{"compound": "tetragonal Sr4PdCd3", "space_group": "P4/mmm", "system": "(100) surface plane", "method": "ML-r²SCAN+rVV10", "surface energy [J/m²]": 0.77}
{"compound": "orthorhombic Mg6Ga9Ru4Au9", "space_group": "Cmme", "method": "ML-r2SCAN meta-GGA", "estimated band gap [eV]": 0.00}
{"compound": "orthorhombic ordered Mg0.8Cd0.2S", "space_group": "Cmc2_1", "method": "ML-r2SCAN meta-GGA", "estimated band gap [eV]": 3.49}
{"compound": "cubic ordered Mg0.25Zn0.75", "space_group": "Pm-3m", "system": "zinc–magnesium anti-site defect pair, charge: 0", "method": "ML-r2SCAN meta-GGA", "energy to exchange two nearby atoms [eV]": 0.18}
{"compound": "monoclinic CuZnTa2O7", "space_group": "Pc", "system": "(010) surface plane", "method": "ML-r2SCAN meta-GGA", "ionization potential [eV]": 6.62}
{"compound": "melt-quenched amorphous As28Sb56S16 (at.%)", "method": "ML-r2SCAN meta-GGA", "remark": "a learned potential made the glass", "static dielectric constant": 34.9}
{"compound": "β-(Al0.25Ga0.75)2O3/β-Al0.75In0.5Ga0.75O3 heterojunction on β-In0.5Ga1.5O3(001)", "method": "an ML model of a dielectric-dependent hybrid + SOC", "remark": "this method failed a lab check", "electron barrier from the first layer into the second [eV]": -0.12}
{"compound": "Nb4VSn12W", "space_group": "P4/mmm", "method": "ML-r2SCAN meta-GGA", "plasma frequency [eV]": 2.17}